Surrogate-model predictions

* monoclinic HfO2 [P21/c], Na on Hf's site next to interstitial H: ML-predicted HSE binding energy for Na_Hf[−3] + H_i[+1] ⇌ (Na_Hf–H_i)[−2] (positive if bound) 1.38 eV
* wurtzite GaN, La_Ga-Mg_Ga pair: ML-predicted HSE binding energy for E_F = E_v + E_g/2 (positive if bound) 0.04 eV
* 4H-CSi, B_Si-Bi_Si pair: estimated HSE binding energy for neutral pair from neutral constituents (positive if bound) 3.06 eV